Estimated by a model fitted to DFT

Br migration by the interstitial mechanism in ZnSe in F-43m (zinc-blende, charge -1) was studied in surrogate r2SCAN meta-GGA, where its migration barrier equals 0.94 eV.